# Surrogate-model predictions for materials that may not exist (not simulated directly)

NbNi3 on AlN(000-1) by ML-r2SCAN with HSE06 band edges (remark: this method failed a lab check) -> barrier height ΦBn 2.55 eV
ScNi–InAlP2 (001) interface by ML-r2SCAN with HSE06 band edges (remark: this method failed a lab check) -> barrier height ΦBn 0.80 eV
RhPb–GaAs (110) interface by ML-r2SCAN with HSE06 band edges (remark: this method failed a lab check) -> barrier height ΦBn 0.72 eV
YB2–AlGaAs2 (110) interface by ML-r2SCAN with HSE06 band edges (remark: this method failed a lab check) -> barrier height ΦBn 0.83 eV
YSn3 on AlGaN2(0001) by ML-r2SCAN with HSE06 band edges (remark: this method failed a lab check) -> barrier height ΦBn 1.91 eV
VB2–ZnO (0001) interface by ML-r2SCAN with HSE06 band edges (remark: this method failed a lab check) -> barrier height ΦBn -0.43 eV
Sc2Pt on GaSb(001) by ML-r2SCAN with HSE06 band edges (remark: this method failed a lab check) -> barrier height ΦBn 0.19 eV
Gd3Si5–β-Ga2O3 (100) interface by ML-r2SCAN with HSE06 band edges (remark: this method failed a lab check; 4f levels left out) -> barrier height ΦBn 0.08 eV
NbIr3–ZnS (001) interface by ML-r2SCAN with HSE06 band edges (remark: this method failed a lab check) -> barrier height ΦBn 1.18 eV
YGa6–Ge (111) interface by ML-r2SCAN with HSE06 band edges (remark: this method failed a lab check) -> barrier height ΦBn 0.41 eV
Ni3B on BeTe(001) by ML-r2SCAN with HSE06 band edges (remark: this method failed a lab check) -> barrier height ΦBn 1.94 eV
WB–InGaP2 (110) interface by ML-r2SCAN with HSE06 band edges (remark: this method failed a lab check) -> barrier height ΦBn 0.69 eV
Ta3Sn–GaAs (100) interface by ML-r2SCAN with HSE06 band edges (remark: this method failed a lab check) -> barrier height ΦBn 0.67 eV
Mo3Os–ZnO (0001) interface by ML-r2SCAN with HSE06 band edges (remark: this method failed a lab check) -> barrier height ΦBn -0.35 eV
HfMo2–InAlP2 (001) interface by ML-r2SCAN with HSE06 band edges (remark: this method failed a lab check) -> barrier height ΦBn 0.95 eV
ZrNi2Si2–InAs (100) interface by ML-r2SCAN with HSE06 band edges (remark: this method failed a lab check) -> barrier height ΦBn -0.34 eV
ZrPt3–c-BN (001) interface by ML-r2SCAN with HSE06 band edges (remark: this method failed a lab check) -> barrier height ΦBn 3.56 eV
TiPt8 on 4H-SiC(0001) by ML-r2SCAN with HSE06 band edges (remark: this method failed a lab check) -> barrier height ΦBn 1.96 eV
NbRh3–CdTe (001) interface by ML-r2SCAN with HSE06 band edges (remark: this method failed a lab check) -> barrier height ΦBn 0.60 eV
TiNi3 on AlGaN2(10-10) by ML-r2SCAN with HSE06 band edges (remark: this method failed a lab check) -> barrier height ΦBn 1.88 eV
PtCoO2–3C-SiC (100) interface by ML-r2SCAN with HSE06 band edges (remark: this method failed a lab check) -> barrier height ΦBn 0.35 eV
TaNi2–β-Ga2O3 (100) interface by ML-r2SCAN with HSE06 band edges (remark: this method failed a lab check) -> barrier height ΦBn 0.35 eV
Zr5Ge3–AlGaN2 (0001) interface by ML-r2SCAN with HSE06 band edges (remark: this method failed a lab check) -> barrier height ΦBn 0.90 eV
Ta3Sb–c-BN (001) interface by ML-r2SCAN with HSE06 band edges (remark: this method failed a lab check) -> barrier height ΦBn 3.34 eV
Ru2Si on GaN(0001) by ML-r2SCAN with HSE06 band edges (remark: this method failed a lab check) -> barrier height ΦBn 1.17 eV
Ta5Si3–AlN (000-1) interface by ML-r2SCAN with HSE06 band edges (remark: this method failed a lab check) -> barrier height ΦBn 2.42 eV
YZn12–ZnO (000-1) interface by ML-r2SCAN with HSE06 band edges (remark: this method failed a lab check) -> barrier height ΦBn 0.04 eV
Y5Sn3–c-BN (001) interface by ML-r2SCAN with HSE06 band edges (remark: this method failed a lab check) -> barrier height ΦBn 3.26 eV
LaCu2 on Si(111) by ML-r2SCAN with HSE06 band edges (remark: this method failed a lab check) -> barrier height ΦBn 0.36 eV
VSi2–AlGaN2 (000-1) interface by ML-r2SCAN with HSE06 band edges (remark: this method failed a lab check) -> barrier height ΦBn 0.80 eV
IrSn–GaAs (110) interface by ML-r2SCAN with HSE06 band edges (remark: this method failed a lab check) -> barrier height ΦBn 0.73 eV
Sc5Si3–Si (110) interface, with Al segregated at the interface by ML-r2SCAN with HSE06 band edges (remark: this method failed a lab check) -> barrier height ΦBn 0.29 eV